Estimates, from a fitted model

Table. ML-estimated high-frequency dielectric constant.
AlCr₂O₉Rb₃: 3.21
Sb₁.₉₅Fe₀.₀₅Se₃: 16.4
MgSb₂Se₄ (C2/m): 10.8
selenium hexafluoride (SeF₆): 1.92
K₃O₃SeTa: 3.10
Pb₁.₈₃Mg₀.₂Nb₁.₈O₆.₃₉: 5.7
ClNi: 5.0
Ca4Zr2SiI2N6: 5.6
Al3GaF12: 1.92
FeLaPTe: 14.6
Y₀.₈₇Sc₀.₁₃N: 8.6
B₂H₇Na: 2.40
Ba₃In₂MnS₁₆Y₆: 6.1
Ca₆Ho₂O₁₇Ti₄ (P6₃/mmc): 4.36
EuO₃Te: 4.65
BaS₄TiTl₂: 6.3